# Values estimated by a neural network for known or invented materials

compound  space group  functional  surface energy γ [J/m2]
CuAg$_{3}$Au$_{3}$Ga$_{2}$(30$\bar{3}$2) slab  P$\bar{6}$2m  ML-r2SCAN meta-GGA  0.89